Compound, Space group, System, Method, Remark, Result
magnesium niobate, P2_1/c, -, "ML-r²SCAN+U, with HSE06's ε∞", -, static permittivity 29.3
LiIn5S8, F-43m, In antisite on the Li site (InLi), ML-r²SCAN+rVV10 with HSE06 band edges, further charges may be stable, transition level above valence band (0/-1) 1.97 eV